amorphous B–Si–O–N (22.9 at.% B, 15.3 at.% Si, 55.6 at.% O and 6.2 at.% N) by ML-DFT-r2SCAN (remark: a learned potential made the glass) -> static relative permittivity εr 3.8
amorphous Al24.8Bi15.2O60 by ML-DFT-r2SCAN (remark: a learned potential made the glass) -> static relative permittivity εr 15
amorphous Si63Co32Zr5 oxide by ML-DFT-r2SCAN (remark: a learned potential made the glass) -> static relative permittivity εr 5.8
amorphous Si65B13Al13Mg9 oxynitride with 61% N by ML-DFT-r2SCAN (remark: a learned potential made the glass) -> static relative permittivity εr 8
amorphous GeSeS (atomic ratio Ge:Se:S = 18:60:22) by ML-DFT-r2SCAN (remark: a learned potential made the glass) -> static relative permittivity εr 6.9
amorphous TiSiSe (atomic ratio Ti:Si:Se = 31:12:57) by ML-DFT-r2SCAN (remark: a learned potential made the glass) -> static relative permittivity εr 15
amorphous Si64Mo28Zr8 oxide by ML-DFT-r2SCAN (remark: a learned potential made the glass) -> static relative permittivity εr 6.1
amorphous Zr18.1P11.2Nb1.9O68.8 by ML-DFT-r2SCAN (remark: a learned potential made the glass) -> static relative permittivity εr 14
amorphous B19.6La13.4Ca8.8O58.2 by ML-DFT-r2SCAN (remark: a learned potential made the glass) -> static relative permittivity εr 13
amorphous Zn16Zr10.7Al7.8Ga6.6O58.9 by ML-DFT-r2SCAN (remark: a learned potential made the glass) -> static relative permittivity εr 15
amorphous Si31.6Na3.5O64.9 by ML-DFT-r2SCAN (remark: a learned potential made the glass) -> static relative permittivity εr 4.4
amorphous Mg58Si42 oxide by ML-DFT-r2SCAN (remark: a learned potential made the glass) -> static relative permittivity εr 8